At the ML-DFT (r2SCAN) level, Ge2SeTe (#11) shows an electronic permittivity by r2SCAN of 22.4.
At the ML-r2SCAN+rVV10 level, InGa3Sb4Se8S8 (P-1) shows a mean electron mass of 0.70 m_e.
At the ML-DFT (r2SCAN) level, the K2PbO3 (110) surface (#36) shows an ionization energy of 3.86 eV.
At the ML-r2SCAN+rVV10 level, Re(0001) on top of scheelite-structured BaWO4(101) (remark: this method failed a lab check) shows a work of separation of 0.61 J/m².
According to ML-HSE06 + spin-orbit coupling, the Ga0.125In0.875P/Cd0.5Zn0.5Se interface (substrate: In0.1875Al0.1875Ga0.625As(110)) (remark: this method failed a lab check) has a hole barrier from the first layer into the second of 0.40 eV.
At the ML-DFT (r2SCAN) level, UNi4Sn (#216) shows a bulk modulus of 163 GPa.
At the ML-r2SCAN+rVV10 with HSE06 band edges level, cubic Ta(100) on top of monoclinic As2Te3(100) (remark: this method failed a lab check) shows an electron barrier of 0.32 eV.
According to ML-DFT (r2SCAN), Ni3Mo deposited on amorphous SiO2 (remark: a learned potential made the glass; this method failed a lab check) has an effective work function of 4.36 eV.
According to ML-DFT (r2SCAN), Cs2ScInO4 (#8) has an energy of formation of -2.29 eV/atom.
At the ML-r2SCAN+rVV10 level, Sn2RuSe6 (#12) shows a hole mass of 0.94 m_e.
At the ML-DFT (r2SCAN) level, a-Hf–Ga–Se (21 at.% Hf, 11 at.% Ga and 68 at.% Se) (remark: a learned potential made the glass) shows a static dielectric constant of 15.2.
According to ML-DFT (r2SCAN), a neutral gallium vacancy (V_Ga) in GaNi2 (#227) (Ga-rich chemical potentials) has a defect formation energy of 1.96 eV.